# Approximate values from a learned model for real and hypothetical materials

Calculations on Mg24OsCo5O36 (P-3) with ML-r2SCAN+U yield a bulk modulus B<sub>0</sub> of 164 GPa.

Calculations on Fe<sub>3</sub>Sn<sub>12</sub>Al (No. 123) with ML-r²SCAN yield a free-carrier plasma frequency of 3.20 eV.

Calculations on C<sub>9</sub>H<sub>11</sub>MnN<sub>9</sub>O<sub>2</sub> (No. 31) with ML-r2SCAN+D4 yield a total (electronic + ionic) dielectric constant of 4.14.

With ML-r²SCAN, we obtain for the neutral point defect v<sub>V</sub> in Ti<sub>2</sub>V<sub>3</sub>Co (No. 166) (V-rich conditions) a formation energy E<sub>f</sub> of 2.91 eV.

With ML-r2SCAN+U, we obtain for the Ca<sub>2</sub>NiMnAl<sub>2</sub>O<sub>8</sub> (10-1) surface (No. 11) an ionisation energy of 4.93 eV.

Calculations on the (211) surface of Sr2ZnWO6 (Fm-3m) with ML-r²SCAN yield a surface energy γ of 1.12 J/m^2.

Calculations on the In<sub>0.3125</sub>Ga<sub>0.6875</sub>As<sub>0.3125</sub>Sb<sub>0.6875</sub>–In<sub>0.25</sub>Al<sub>0.625</sub>Ga<sub>0.125</sub>As heterointerface, strained to InAs (001) with ML-HSE06 + spin-orbit coupling (remark: this method failed a lab check) yield a ΔE<sub>c</sub> (In<sub>0.25</sub>Al<sub>0.625</sub>Ga<sub>0.125</sub>As relative to In<sub>0.3125</sub>Ga<sub>0.6875</sub>As<sub>0.3125</sub>Sb<sub>0.6875</sub>) of 0.26 eV.

Calculations on Tb2MgCr5Ge3 (P4/mmm) with ML-r²SCAN (remark: 4f levels left out) yield an estimated band gap of 0.00 eV.

Calculations on the (001) surface of Lu2Ti2O7 (C2/m) (from the bulk band edges) with ML-r²SCAN yield an ionisation energy of 7.46 eV.

With ML-HSE06, we obtain for ordered Cd<sub>0.5</sub>Hg<sub>0.5</sub>S (No. 8) a high-frequency dielectric constant of 6.44.

With ML-r²SCAN, we obtain for Sc<sub>5</sub>In<sub>2</sub>Sb<sub>2</sub> (No. 64) a rigidity modulus of 36.6 GPa.

Calculations on melt-quenched amorphous 81.1TiO<sub>2</sub>–13.7SiO<sub>2</sub>–5.3B<sub>2</sub>O<sub>3</sub> (mol%) with ML-r2SCAN+rVV10 (remark: a learned potential made the glass) yield a formation energy of -3.16 eV/atom.

With ML-r2SCAN+U, we obtain for the Mg<sub>30</sub>CoCrO<sub>32</sub> (312) surface (No. 123) an ionisation energy of 3.04 eV.

Calculations on BaAl<sub>6</sub>CdSe<sub>11</sub> (No. 163) with ML-r2SCAN+rVV10 (remark: without LO-TO splitting) yield a top zone-centre optical mode of 446 1/cm.

Calculations on C8H18ClKN2O4 (Fdd2) with ML-r2SCAN+rVV10 yield a CBM effective mass of 4.8 m_e.

Calculations on the point defect O<sub>i</sub> in CaHf<sub>2</sub>WO<sub>8</sub> (No. 65) (at the chemical potential limit most favorable to the defect) with ML-r2SCAN with HSE06 band edges (remark: further charges may be stable) yield a midgap formation energy of 2.36 eV.

With ML-HSE06, we obtain for the (130) surface of RaS (Cmc21) (from the bulk band edges) an ionisation energy of 4.57 eV.

Calculations on Al<sub>8</sub>O<sub>7</sub>Cl<sub>8</sub> (No. 11) with ML-r2SCAN+rVV10 yield an effective mass of a hole (m*<sub>h</sub>) of 3.6 m_e.

Calculations on amorphous Ni93Mg7 oxide with ML-r²SCAN (remark: a learned potential made the glass) yield a static dielectric constant ε<sub>0</sub> of 12.3.

With ML-r2SCAN+rVV10 with HSE06 band edges, we obtain for I-42d CdSnAs2(110) on F-43m InP(111)B a ΔE<sub>v</sub> (CdSnAs<sub>2</sub> relative to InP) of 0.33 eV.

With ML-r2SCAN+U, we obtain for K2VMoF6 (I4/mmm) an effective mass of a hole (m*<sub>h</sub>) of 14.0 m_e.

With ML-r2SCAN+rVV10 with HSE06 band edges, we obtain for monolayer MoSe2 on Ti(10-10) (remark: this method failed a lab check) an n-type SBH of 0.98 eV.

Calculations on GaS monolayer supported on AuIn<sub>2</sub>(111) with ML-r2SCAN+rVV10 yield an unrelaxed separation energy per unit area of 0.28 J/m^2.

With ML-r²SCAN, we obtain for Ru3Mn on amorphous HfO2 (remark: a learned potential made the glass; this method failed a lab check) an effective metal work function of 4.29 eV.

Calculations on Na<sub>2</sub>Ge<sub>2</sub>O<sub>5</sub> (No. 61) with ML-r²SCAN yield a high-frequency dielectric constant of 2.66.

Calculations on monoclinic Rb3Y2UTe6 (C2/m) with ML-r2SCAN+rVV10 yield a CBM effective mass of 0.51 m_e.

With ML-r²SCAN, we obtain for Mn<sub>4</sub>Pd<sub>4</sub>Au (No. 139) a free-carrier plasma frequency of 4.02 eV.

With ML-r2SCAN+D3, we obtain for melt-quenched amorphous Ga<sub>16</sub>As<sub>12</sub>Te<sub>48</sub>Se<sub>24</sub> (remark: a learned potential made the glass) a formation energy of -0.13 eV/atom.

With ML-HSE06 + spin-orbit coupling, we obtain for the ZnO–In<sub>x</sub>Al<sub>1−x</sub>N (x = 0.1875) heterointerface, strained to GaN (0001) (remark: this method failed a lab check) a ΔE<sub>v</sub> (ZnO relative to In<sub>0.1875</sub>Al<sub>0.8125</sub>N) of 0.39 eV.

With ML-r²SCAN, we obtain for a neutral N vacancy in LiSr3NH4 (I4/mcm) (N-rich) a formation energy E<sub>f</sub> of 2.88 eV.

Calculations on Cu<sub>2</sub>O(110) on Lu<sub>2</sub>WO<sub>6</sub>(001) with ML-r2SCAN+rVV10 with HSE06 band edges yield a ΔE<sub>v</sub> (Cu<sub>2</sub>O relative to Lu<sub>2</sub>WO<sub>6</sub>) of 2.98 eV.

With ML-r2SCAN+rVV10, we obtain for melt-quenched amorphous 88.6HfO<sub>2</sub>–8.1Nb<sub>2</sub>O<sub>5</sub>–3.2SiO<sub>2</sub> (mol%) (remark: a learned potential made the glass) a formation energy of -3.57 eV/atom.